- YAs2Au3 (P21/m): ML-DFT (r2SCAN) cohesive energy (E_coh) 3.87 eV/atom
- Tm5Co4Ti14 (P21/c): ML-DFT (r2SCAN) DOS at EF 0.93 per eV per atom
- A15 Nb3Te(110)/cubic barium stannate (110) interface: ML-r²SCAN+rVV10 interfacial dipole energy -0.75 eV
- Zr5Ti6 (P-3m1): ML-r²SCAN+rVV10 vib. free energy (100 K) 25.9 meV atom⁻¹
- B18H10Cl2N2O (P-1): ML-r²SCAN+rVV10 shifted to the HSE06 gap ideal PCE at 0.5 μm absorber thickness (direct transitions only) 0.2 %
- YBa3Ga3 (P63mc): ML-DFT (r2SCAN) imaginary dielectric function ε2 (interband only) at 5 eV 4.62
- CrPd6Cu2 (C2/m): ML-DFT (r2SCAN) vF,rms 2.45 ×10⁵ m/s
- La2ScCdTe2Br2 (I4/mmm): ML-r²SCAN+rVV10 elastic constant C44 9.4 GPa